These notes report only estimates from a machine-learned model of what the named methods would give, not calculations or measurements. Some random noise has been added.

In the case of a complex of an interstitial cobalt atom and a copper substitutional in Ge, the binding energy (neutral pair from neutral constituents, positive means attraction) from ML-estimated DFT-HSE06 is 1.6 eV.
ML-estimated DFT-HSE06 | the Zr-Ta pair (Zr$_{Si}$–Ta$_{Ge}$) in zinc-blende Si$_{0.5}$Ge$_{0.5}$ (F-43m, an ordered alloy) | complex binding energy (neutral defects, positive if bound) | 2.1 eV
The short answer is that the ML-estimated DFT-HSE06 binding energy (positive if they attract) (between neutral defects) for a defect pair of scandium in an interstitial position and an aluminum substitutional on germanium (Scᵢ–Al_Ge) in zinc-blende Si₀.₅Ge₀.₅ (an ordered alloy) is about 1.5 eV.
Entry for Vac(Si)–Ta(i) in zinc-blende SiGe (modeled as an ordered alloy): ML-estimated DFT-HSE06 binding energy (positive if they attract) (between neutral defects) = 2.51 eV.
Our ML-estimated DFT-HSE06 estimate of the binding energy (positive if bound) for neutral pair from neutral constituents for the (Li_i–Cl_Ge) defect complex in diamond-cubic germanium is about 1.52 eV.
Turning to Cd on Si's site next to interstitial Mo in diamond cubic Si (Fd-3m), the ML-estimated DFT-HSE06 binding energy (neutral pair from neutral constituents, energy cost of separating the pair) amounts to 2.0 eV.
Based on ML-estimated DFT-HSE06, the interstitial-to-cluster binding energy for the Fe interstitial bound to the In4V complex in diamond cubic Si (Fd-3m) (remark: all defects neutral) is estimated at 1.8 eV.
The ML-estimated DFT-HSE06 value of the neutral-interstitial binding energy for diamond cubic Si containing a single Ag interstitial attached to the GaV complex is about 4.06 eV.
Using ML-estimated DFT-HSE06, we find that the total vacancy-dopant binding energy for a monovacancy with two Si and two Be substituted in its first shell in Ge (remark: all defects neutral) is 1.2 eV.
Entry for a Re–Ta defect pair (Re$_\text{Ge}$–Ta$_\text{Si}$) in zincblende Si$_{0.5}$Ge$_{0.5}$ (alloy with ordered site occupancy): ML-estimated DFT-HSE06 binding energy E$_b$ for neutral defects (positive means attraction) = 2.28 eV.
